Estimates, from a fitted model

ML-estimated fundamental gap [electron volts]
lanthanum yttrium hydride La0.3Y0.7H3 2.3
AgB0.2P1.8BiSe6 1.4
lead strontium selenide Pb0.8Sr0.2Se 0.69
MgS0.92Se0.08 (space group F-43m) 5.1
potassium sodium oxide KNaO 3.4
LiClO3 (lithium chlorate) 8.1
Rb0.25Tl0.75Ag2SbS4 1.8
Pb0.92Ge0.08Se 0.23